Surrogate-model predictions

* TiAl(101) in contact with NaTaO3(001): surrogate r²SCAN+rVV10 (remark: this method failed a lab check: a work of adhesion's change between two substrates) work of separation 1.83 J/m^2
* F-43m ZnS(110) on Fm-3m SrO(100): surrogate r²SCAN+rVV10 work of separation 0.7 J/m^2
* Ru2B3(10-12) covered by ZrAl3(001): surrogate r²SCAN+rVV10 work of separation 4.22 J/m^2
* RhSi(110) covered by Li(110): surrogate r²SCAN+rVV10 work of separation 2.4 J/m^2
* YNbO4(010) covered by PdCu3(100): surrogate r²SCAN+rVV10 (remark: this method failed a lab check: work of separation) work of separation 1.01 J/m^2
* Ag2O(100) covered by Nb(110): surrogate r²SCAN+rVV10 (remark: this method failed a lab check: work of separation) work of separation 5.07 J/m^2
* MoSi2(001) covered by TaSb2(001): surrogate r²SCAN+rVV10 work of separation 3 J/m^2
* P42/mnm RuO2(100) on Pm-3m CoGa(111): surrogate r²SCAN+rVV10 work of separation 2.78 J/m^2
* Cu3Au(111) in contact with Cu2O(111): surrogate r²SCAN+rVV10 (remark: this method failed a lab check: a work of adhesion's change between two substrates) work of separation 1.88 J/m^2
* NaTmS2(0001) covered by TaO2(110): surrogate r²SCAN+rVV10 (remark: this method failed a lab check: work of separation) work of separation 0.5 J/m^2
* LuIr2(111) covered by YbIn(111): surrogate r²SCAN+rVV10 work of separation 3.35 J/m^2
* Mn5Ge3(10-10) covered by Pd3Sn(111): surrogate r²SCAN+rVV10 work of separation 2.57 J/m^2
* Ag(111) in contact with GaPO4(01−12): surrogate r²SCAN+rVV10 (remark: this method failed a lab check: a work of adhesion's change between two substrates) work of separation 0.39 J/m^2
* Zr5Te4(110) covered by ScSe(100): surrogate r²SCAN+rVV10 work of separation 0.88 J/m^2
* In(101) on TiAl-ended Ti3AlC(111) (antiperovskite structure): surrogate r²SCAN+rVV10 (remark: this method has passed no lab check, and failed one on pairs that react) work of separation 2.5 J/m^2
* InGaP2(112) [zincblende (110)] covered by tetragonal YSi2(001): surrogate r²SCAN+rVV10 (remark: this method failed a lab check: work of separation) work of separation 0.94 J/m^2
* P-3m1 TiSe2(0001) on P6/mmm Li3N(10-10): surrogate r²SCAN+rVV10 (remark: this method failed a lab check: work of separation) work of separation 0.76 J/m^2
* PtTe(0001) covered by Cu(111): surrogate r²SCAN+rVV10 work of separation 1.51 J/m^2
* Pm-3m Ti3InN(110) on P-4m2 InGaP2(001) [zincblende (100)]: surrogate r²SCAN+rVV10 (remark: this method failed a lab check: work of separation) work of separation 4.02 J/m^2
* Sr2Ge(100) covered by Ti9Se2(010): surrogate r²SCAN+rVV10 (remark: this method failed a lab check: work of separation) work of separation 1.13 J/m^2
* Tc(0001) covered by NbAu2(11-20): surrogate r²SCAN+rVV10 work of separation 4.39 J/m^2
* Si(100) covered by ZrB2(11-20): surrogate r²SCAN+rVV10 (remark: this method failed a lab check: work of separation) work of separation 3.23 J/m^2
* V2Se9(110) covered by Ru(0001): surrogate r²SCAN+rVV10 (remark: this method failed a lab check: work of separation) work of separation 2.37 J/m^2
* P4/mbm V3B2(201) on Pnma Bi2S3(100): surrogate r²SCAN+rVV10 (remark: this method failed a lab check: work of separation) work of separation 2.12 J/m^2
* V3Sn(111) covered by PdGe(011): surrogate r²SCAN+rVV10 work of separation 3.55 J/m^2
* HfB2(0001) covered by Pd3B(001): surrogate r²SCAN+rVV10 work of separation 4.77 J/m^2
* PbSe(110) covered by LiZnN(110): surrogate r²SCAN+rVV10 work of separation 0.94 J/m^2
* Sb2Te2Se(0001) covered by Ti2N(210): surrogate r²SCAN+rVV10 (remark: this method failed a lab check: work of separation) work of separation 2.39 J/m^2
* R-3m Bi4Se3(0001) on Fm-3m Rb2O(111): surrogate r²SCAN+rVV10 (remark: this method failed a lab check: work of separation) work of separation 0.4 J/m^2
* LiZnP(110) covered by SrTl(111): surrogate r²SCAN+rVV10 (remark: this method failed a lab check: work of separation) work of separation 0.89 J/m^2
* P63/mmc Ti2GaC(0001) on P4/mmm FePt(101): surrogate r²SCAN+rVV10 work of separation 4.8 J/m^2
* Cs2ZrCl6(100) covered by Ba3GeO(010): surrogate r²SCAN+rVV10 work of separation 0.66 J/m^2